Estimates, from a fitted model

Each compound, then its ML-estimated linear thermal expansion coefficient [10⁻⁶/K]
ZnBiS₂Br = 15.4
Ti₃LaCN = 8.0
Cs3As0.6P0.4 = 38.7
TbMg₂H₇ = 14.3
Al₂GeO₅ = 7.3
CsAlSi₃O₈ = 8.2
Gd₀.₈₂Na₀.₉₈Co₀.₁₈O₂ = 14.6
K₃Sr₂B₄F₁₉ = 26.1
W₀.₁Rh₁.₉ = 8.5
orthorhombic Rb₃PO₄ (Pnma) = 27.0
EuTaS4 = 10.2
RbGaGeO₄ = 12.2
K₀.₁Ti₀.₉FeH₁.₉ = 13.2
HBrO₃ = 46.3
Ge₂Bi₃As₂ = 14.8
Sr₂Mg₈Sn = 20.2
Ca₂WO₅ = 11.1
Mn₀.₈Ru₀.₂ = 15.0
Yb₆VPd₈ = 15.9
Rb₂BaSe₂ = 24.4
Zr3SiC2 = 7.8
Sr₄TbB₃O₁₀ = 9.7
Ca₃Lu₄O₉ = 9.5
Sr7In2Se6F8 = 16.8
tetragonal Ga₂Ti₂B (P4/mmm) = 11.2
Ca₃CuSb₂O₉ = 10.0
Pr₀.₉Lu₀.₁NbO₄ = 9.2
Sr₂Li₂Co₂CF₁₆ = 18.9
LaS₄V = 11.3
Ge₄W = 11.0
La₂InC = 9.6
Sc₀.₉₄Er₀.₀₆BO₃ = 4.5